Estimates, from a fitted model

For each compound: ML-estimated volume per atom [Å³]; ML-estimated formation enthalpy [eV/atom]
ThB2Rh2: 14.4, -0.76
Rb3UN4S16: 26, -0.39
O11P2U2: 15.4, -2.92
Y2(UO4)3: 14.5, -3.52
NpSc3: 25, -0.09
Ge2KO7U: 15.8, -2.47
Tl3PuCr2S8: 24, -0.83
Ca5.7U0.3Cu2Sn7: 27, -0.58